Properties predicted by machine learning for materials that may not exist (not first-principles results):

[ML-r2SCAN + spin-orbit coupling] B12H41C7N19 (space group P21, #4): coefficient α of the linear-in-k spin splitting in the conduction band = 0.0149 eV Å
[ML-r2SCAN + spin-orbit coupling] RbTlS (space group Pnma, #62): coefficient α of the linear-in-k spin splitting in the conduction band = 0.0000 eV Å
[ML-r2SCAN + spin-orbit coupling] YVO4 (space group Cmcm): coefficient α of the linear-in-k spin splitting in the conduction band = 0.0000 eV Å
[ML-r2SCAN + spin-orbit coupling] K2PbCd2Se4 (space group C2/m, #12): coefficient α of the linear-in-k spin splitting in the conduction band = 0.0000 eV Å